Q: What does ML-r2SCAN+rVV10 give for amorphous Ga51Zn27Al22 oxide (remark: a learned potential made the glass)?
A: The formation energy is -2.18 eV/atom.

Task: estimate the ML-DFT (r2SCAN) result for amorphous Ni81B10P9 (remark: a learned potential made the glass).
Answer: formation energy -0.12 eV/atom

Q: What does ML-r2SCAN+rVV10 give for AlSiOxNy glass (Al:Si = 61:39, O:N = 51:49) (remark: a learned potential made the glass)?
A: The formation energy is -2.13 eV/atom.

Task: estimate the ML-r2SCAN+rVV10 result for amorphous Te81Nb19 oxide (remark: a learned potential made the glass).
Answer: formation energy -1.46 eV/atom